Compound  Symmetry  Case  Functional  Remark  Result
cubic BaTe(100)/orthorhombic Cu2CdSiSe4(110)  -  -  ML-r²SCAN+rVV10  -  shortest interatomic distance across the interface 2.6 Å
K3ScSi2O7  C222_1  -  ML-r²SCAN  -  valence-band density-of-states effective mass 6 mₑ
SrIn4Ni2  Cmmm  -  ML-r²SCAN  -  bare Drude plasma energy 5.1 eV
Sr2YGaS5  Cmc21  -  ML-r²SCAN  -  piezoelectric stress coefficient e33 maximized over crystal orientation 0.2 C/m2
Ba4Fe6O13  Iba2  -  ML-r²SCAN+U  -  estimated slope of Eg versus the natural logarithm of volume 3.4 eV
LuYS3  Pnma  at 300 K  ML-r²SCAN  -  thermal diffusivity due to phonons 1.0 mm²/s
RbTlSiSeS2  C2/m  -  ML-r²SCAN+rVV10 shifted to the HSE06 gap  -  estimated onset energy in excess of the band gap Eg 0.32 eV
BaCo2CuB2  Fmmm  -  ML-r²SCAN  -  abs(P(EF)) 1 %
Ga3MoBr9O30  P1  -  ML-r²SCAN  -  phonon contribution to the Helmholtz free energy (T = 600 K) -57 meV atom⁻¹
Sc6Rh5Al  Immm  -  ML-r²SCAN  -  L* (CIELAB colour) 69
NaRaLaWO6  F-43m  -  ML-r²SCAN shifted to the HSE06 gap  -  optical constant n at 589 nm 2.1
TlCl2  Pnna  -  ML-r²SCAN+rVV10  -  band-gap shift per unit pressure -230 meV/GPa
La5Cu2Sb  I4/mcm  -  ML-r²SCAN  -  longitudinal sound velocity 3.1 km/s
ZrAu4In  C2/m  -  ML-r²SCAN  -  universal anisotropic index 1.4
Sc2Ni4AgAs3  P-4m2  -  ML-r²SCAN  -  interband contribution to ε2 at 0.5 eV 58
HfZr2NbNi4  P2/m  -  ML-r²SCAN  -  E_form (SOC) -0.4 eV/atom
VHfTi2N4  P2/m  -  ML-r²SCAN  -  interband contribution to ε2 at 3 eV 4.3
Si5Ga4Se10  Fmm2  -  ML-r²SCAN+rVV10 shifted to the HSE06 gap  -  birefringence in the long-wavelength limit 0.13
Tl2Hg11Cd4Te16  Cm  -  ML-r²SCAN  -  estimated direct band gap 0.4 eV
Ba4Ni  I4_1/amd  -  ML-r²SCAN  -  interband contribution to ε2 at 1 eV 27
HoCuO3  P-3m1  at 300 K  ML-r²SCAN+U  -  anharmonic phonon linewidth as a percentage of phonon frequency (weighted by heat capacity) 2.5
Sr4P4O11  Pm  -  ML-r²SCAN+U  -  vm 3.1 km/s
Y3Bi2Co  P-3m1  -  ML-r²SCAN+rVV10  -  reflectance at 450 nm 45 %
Nd2ZrMnV2O9  C2/c  -  ML-r²SCAN  -  c-axis hole effective mass 8 mₑ
HgSeO2F2  Cmcm  -  ML-r²SCAN  -  magnetic moment per atom 0.00 μB per atom
Sr3TaN3O  Pnma  -  ML-r²SCAN+rVV10  -  transverse acoustic velocity 2.5 km/s
amorphous Si41Al27B17Zr15 oxynitride with 30% N  -  -  ML-r²SCAN+rVV10  a learned potential made the glass  average bond length d_avg 1.78 Å
YZr2CrOF12  P-3m1  -  ML-r²SCAN with spin–orbit coupling  -  bandgap (r2SCAN, SOC included) 3.5 eV
Al(111) on LaInO3(001) (orthorhombic perovskite structure)  -  -  ML-r²SCAN+rVV10  this method failed a lab check  work of adhesion (limited to the metal's work of cohesion) 1.8 J/m2
Y2Si  Pnma  -  ML-r²SCAN  -  universal anisotropic index 0.5
Cu3TeS3F  R3m  -  ML-r²SCAN shifted to the HSE06 gap  -  static refractive index n(0) 3.0
Hf9N10  R-3m  -  ML-r²SCAN  -  cohesive energy 7.4 eV/atom